| formula | symmetry | case | theory | remark | (1+/0) CTL above the VBM [eV] |
|---|---|---|---|---|---|
| cubic boron nitride | F-43m, cubic | interstitial N (N_{i}) | ML-hybrid DFT (HSE06) | further charges may be stable | 1.32 |
| Mg5Ag2Sb4 | Cm | interstitial Sb | ML-r2SCAN+rVV10 with HSE06 band edges | further charges may be stable | 0.17 |
| orthorhombic AlSiP3 | Pnma, orthorhombic | S incorporated on the P sublattice (S_{P}) | ML-DD-RSH-CAM | further charges may be stable | 0.77 |
| GeS2 | I41/acd | F on S's site | ML-hybrid DFT (HSE06) | further charges may be stable | 1.77 |
| C10H8N14Zn | P-1 | H vacancy | ML-r2SCAN with HSE06 band edges | further charges may be stable | 1.85 |
| tetragonal calcium molybdate | I41/a, tetragonal | Cl incorporated on the O sublattice (Cl_{O}) | ML-r2SCAN with HSE06 band edges | further charges may be stable | 3.33 |
| tetragonal TiSnO4 | I41md, tetragonal | interstitial H (H_{i}) | ML-DD-RSH-CAM | further charges may be stable | 3.69 |
| triclinic TeSeO | P-1, triclinic | O vacancy (V_{O}) | ML-hybrid DFT (HSE06) | further charges may be stable | 0.81 |
| orthorhombic BeZnS2 | Pmc21, orthorhombic | Fe incorporated on the Zn sublattice (Fe_{Zn}) | ML-hybrid DFT (HSE06) | further charges may be stable | 0.68 |
| orthorhombic CsSmSiS4 | P212121, orthorhombic | N incorporated on the S sublattice (N_{S}) | ML-DD-RSH-CAM | further charges may be stable; 4f levels left out | 1.50 |
| orthorhombic CaAl4S7 | Pmn21, orthorhombic | Tb incorporated on the Ca sublattice (Tb_{Ca}) | ML-hybrid DFT (HSE06) | further charges may be stable; 4f levels left out | 3.56 |
| monoclinic CsK2F7 | C2/c, monoclinic | F vacancy (V_{F}) | ML-hybrid DFT (HSE06) | further charges may be stable | 1.75 |
| cubic CdMg7Se8 | F-43m, cubic | In incorporated on the Cd sublattice (In_{Cd}) | ML-r2SCAN with HSE06 band edges | further charges may be stable | 2.91 |
| Li2S2O7 | P-1 | Ge on S's site | ML-hybrid DFT (HSE06) | further charges may be stable | 1.72 |
| rhombohedral BaZnTi2N4 | R3, rhombohedral | S incorporated on the N sublattice (S_{N}) | ML-r2SCAN with HSE06 band edges | further charges may be stable | 2.58 |
| hexagonal gallium phosphide | P63mc, hexagonal | Ga vacancy (V_{Ga}) | ML-hybrid DFT (HSE06) | further charges may be stable | 0.58 |